Estimated by a model fitted to DFT

We ran estimated r2SCAN+rVV10 on the Pt(001)–anti-CdI2-type Nb₂C(0001) interface (remark: this method has passed no lab check, and failed one on pairs that react) and found that its separation work is 6.6 J/m2.
When bixbyite-type Pr₂O₃(110) deposited on RuAl₂(111) is calculated with estimated r2SCAN+rVV10, the ideal work of separation (W_sep) is 1.8 J/m2.
We ran estimated r2SCAN+rVV10 on Pmmn Cu3Sn(021) on Immm V3B4(001) and found that its ideal work of separation (W_sep) is 3.4 J/m2.
When Pd₁₃Te₃(111) deposited on ZrH₂(101) is calculated with estimated r2SCAN+rVV10, the ideal work of separation (W_sep) is 2.8 J/m2.